Neural-network predictions for materials that may not exist (not first-principles results):

- ScSbTe3 (Pnma, no. 62), V_Te, in the growth that favours it most: ML-r2SCAN+rVV10 with HSE06 band edges (remark: further charges may be stable) formation energy (E_F = E_g/2) 1.47 eV